Estimates for ideal, clean interfaces

{"compound": "Co2Si(100) [Pnma] on Sr3SiO(010) [Pnma]", "method": "estimated r²SCAN+rVV10", "remark": "this method failed a lab check: work of separation", "separation work [J m⁻²]": 1.7}
{"compound": "Ni3Se2(01-12) [R32] on NbP(001) [I41md]", "method": "estimated r²SCAN+rVV10", "separation work [J m⁻²]": 2.8}
{"compound": "MgPd(110) [Pm-3m] on AlTi4N3(0001) [P63/mmc]", "method": "estimated r²SCAN+rVV10", "separation work [J m⁻²]": 3.6}
{"compound": "P63/mmc Cr2AlC(0001) on I-42d AgAlTe2(101)", "method": "estimated r²SCAN+rVV10", "remark": "this method failed a lab check: work of separation", "separation work [J m⁻²]": 2.3}
{"compound": "Pm-3m Rb3AuO(110) on Ia-3 AgSbF6(110)", "method": "estimated r²SCAN+rVV10", "separation work [J m⁻²]": 1.1}
{"compound": "SrHg(110) [Pm-3m] on Pm(0001) [P63/mmc]", "method": "estimated r²SCAN+rVV10", "separation work [J m⁻²]": 1.6}
{"compound": "Nb3Si(100) [P42/n] on ZrO2(001) [P42/nmc]", "method": "estimated r²SCAN+rVV10", "remark": "this method failed a lab check: work of separation", "separation work [J m⁻²]": 2.3}
{"compound": "Pd(100) [Fm-3m] on BeO(0001)A [P63mc]", "method": "estimated r²SCAN+rVV10", "remark": "this method failed a lab check: work of separation", "separation work [J m⁻²]": 1.6}
{"compound": "Ti-terminated Ti2GaC(0001) with a Bi(0001) overlayer", "method": "estimated r²SCAN+rVV10", "remark": "this method has passed no lab check, and failed one on pairs that react", "ideal work of separation (W_sep) [J m⁻²]": 2.2}
{"compound": "MoSi2(110) with a Ce(001) overlayer", "method": "estimated r²SCAN+rVV10", "remark": "this method has passed no lab check, and failed one on pairs that react", "ideal work of separation (W_sep) [J m⁻²]": 2.9}
{"compound": "Ta5Si3(110) [I4/mcm] on Th(100) [Fm-3m]", "method": "estimated r²SCAN+rVV10", "separation work [J m⁻²]": 3.2}
{"compound": "Li2S(111) [Fm-3m] on La2O3(01-11) [P-3m1]", "method": "estimated r²SCAN+rVV10", "separation work [J m⁻²]": 0.9}
{"compound": "Ni3Ge(100) [Pm-3m] on W(100) [Pm-3n]", "method": "estimated r²SCAN+rVV10", "separation work [J m⁻²]": 6.4}
{"compound": "SrZnO2(001) [Pnma] on Ca2SnO4(010) [Pbam]", "method": "estimated r²SCAN+rVV10", "separation work [J m⁻²]": 2.8}
{"compound": "PrMg(110) [Pm-3m] on Ti2N(110) [P42/mnm]", "method": "estimated r²SCAN+rVV10", "separation work [J m⁻²]": 2.3}
{"compound": "CuZn(110) on B-ended Mo2B(001) (CuAl2 structure)", "method": "estimated r²SCAN+rVV10", "remark": "this method has passed no lab check, and failed one on pairs that react", "ideal work of separation (W_sep) [J m⁻²]": 3.2}
{"compound": "ScSi(010) [Cmcm] on BaZnF4(110) [Cmc21]", "method": "estimated r²SCAN+rVV10", "remark": "this method failed a lab check: work of separation", "separation work [J m⁻²]": 1.5}
{"compound": "NiSi(001) [Pnma] on Al2O3(01-12) [R-3c]", "method": "estimated r²SCAN+rVV10", "remark": "this method failed a lab check: work of separation", "separation work [J m⁻²]": 1.5}
{"compound": "TaP(103) [I41md] on CoGe2(201) [Cmce]", "method": "estimated r²SCAN+rVV10", "separation work [J m⁻²]": 2.3}
{"compound": "C(110) [Fd-3m] on Rh2O3(100) [Pbcn]", "method": "estimated r²SCAN+rVV10", "separation work [J m⁻²]": 3.2}
{"compound": "ZrPtGe(101) [Pnma] on Al(110) [Fm-3m]", "method": "estimated r²SCAN+rVV10", "separation work [J m⁻²]": 2.7}
{"compound": "Fm-3m ThN(111) on F-43m SiC(111)B", "method": "estimated r²SCAN+rVV10", "remark": "this method failed a lab check: work of separation", "separation work [J m⁻²]": 4.2}
{"compound": "LuS(100) [Fm-3m] on ZrB2(0001) [P6/mmm]", "method": "estimated r²SCAN+rVV10", "separation work [J m⁻²]": 3.5}
{"compound": "I41/amd Mo2N(001) on C2/m TiO(20-1)", "method": "estimated r²SCAN+rVV10", "separation work [J m⁻²]": 3.7}
{"compound": "Ag(100) [Fm-3m] on CuFeO2(01-12) [R-3m]", "method": "estimated r²SCAN+rVV10", "remark": "this method failed a lab check: work of separation", "separation work [J m⁻²]": 1.1}
{"compound": "CrB4(001) [Pnnm] on TaTe2(20-1) [C2/m]", "method": "estimated r²SCAN+rVV10", "separation work [J m⁻²]": 1}
{"compound": "Pt(111) on LaInO3(010) (orthorhombic perovskite structure)", "method": "estimated r²SCAN+rVV10", "remark": "this method failed a lab check: a work of adhesion's change between two substrates", "ideal work of separation (W_sep) [J m⁻²]": 2}
{"compound": "ZnO(10−10) with an Al3Sc(111) overlayer", "method": "estimated r²SCAN+rVV10", "remark": "this method failed a lab check: a work of adhesion's change between two substrates", "ideal work of separation (W_sep) [J m⁻²]": 2}
{"compound": "Mg(10-11) [P63/mmc] on LaCuO2(11-20) [R-3m]", "method": "estimated r²SCAN+rVV10", "remark": "this method failed a lab check: work of separation", "separation work [J m⁻²]": 0.9}
{"compound": "P63/mmc Ti2AlN(0001) on P21/c ZrO2(110)", "method": "estimated r²SCAN+rVV10", "remark": "this method failed a lab check: work of separation", "separation work [J m⁻²]": 2.4}
{"compound": "YB12(111) [Fm-3m] on CaSnO3(0001) [R-3]", "method": "estimated r²SCAN+rVV10", "remark": "this method failed a lab check: work of separation", "separation work [J m⁻²]": 0.6}
{"compound": "MoB(112) with a Tl(0001) overlayer", "method": "estimated r²SCAN+rVV10", "remark": "this method has passed no lab check, and failed one on pairs that react", "ideal work of separation (W_sep) [J m⁻²]": 1.6}